Estimates for ideal, clean interfaces

LaTaO4(001) [P21/c] on a MnTiO3(01-12) [R-3] substrate
functional: ML-estimated r2SCAN+rVV10
work of separation: 1.41 J/m²

I4/m Zr5Te4(110) on Fm-3m Pt(110)
functional: ML-estimated r2SCAN+rVV10
work of separation: 3.01 J/m²

Fe(110) [Im-3m] on an AuSn4(010) [Ccce] substrate
functional: ML-estimated r2SCAN+rVV10
work of separation: 2.78 J/m²

Al(111) [Fm-3m] on a PrMg(100) [Pm-3m] substrate
functional: ML-estimated r2SCAN+rVV10
work of separation: 2.05 J/m²

FePd(001) [P4/mmm] on a TlF(100) [Pbcm] substrate
functional: ML-estimated r2SCAN+rVV10
remark: this method failed a lab check: work of separation
work of separation: 0.68 J/m²

HfB2(10-11) [P6/mmm] on a TeO2(100) [P41212] substrate
functional: ML-estimated r2SCAN+rVV10
remark: this method failed a lab check: work of separation
work of separation: 1.52 J/m²

Fm-3m TiC(100) on Fm-3m GdSb(100)
functional: ML-estimated r2SCAN+rVV10
work of separation: 1.97 J/m²

NiS(10-11) [R3m] on a NbN(10-10) [P-6m2] substrate
functional: ML-estimated r2SCAN+rVV10
work of separation: 0.96 J/m²

SrZn2As2(0001) [P-3m1] on a MoS2(0001) [R3m] substrate
functional: ML-estimated r2SCAN+rVV10
work of separation: 0.36 J/m²

MgB2(0001) [P6/mmm] on a GaP(110) [F-43m] substrate
functional: ML-estimated r2SCAN+rVV10
remark: this method failed a lab check: work of separation
work of separation: 2.23 J/m²

Tl(0001) on MoB(112) (α-MoB structure)
functional: ML-estimated r2SCAN+rVV10
remark: this method has passed no lab check, and failed one on pairs that react
work of separation: 1.63 J/m²

Ba3SnO(100) [Pm-3m] on a LaCuO2(01-12) [R-3m] substrate
functional: ML-estimated r2SCAN+rVV10
remark: this method failed a lab check: work of separation
work of separation: 1.01 J/m²

Fm-3m Rh(100) on Fdd2 Y3Ge5(001)
functional: ML-estimated r2SCAN+rVV10
work of separation: 3.96 J/m²

CoSi(100) [P213] on an YGa2(10-11) [P6/mmm] substrate
functional: ML-estimated r2SCAN+rVV10
work of separation: 2.42 J/m²

NbN(100) [Fm-3m] on a KTbS2(10-11) [R-3m] substrate
functional: ML-estimated r2SCAN+rVV10
remark: this method failed a lab check: work of separation
work of separation: 0.74 J/m²

La(100) [Fm-3m] on a SrHfO3(010) [Pnma] substrate
functional: ML-estimated r2SCAN+rVV10
remark: this method failed a lab check: work of separation
work of separation: 1.57 J/m²